Surrogate-model predictions (not calculations):

formula & space group & theory & electronic permittivity \\
\hline
monoclinic Mo2V2LiNaO12 & No. 11 & ML-DFT-r2SCAN & 4.43 \\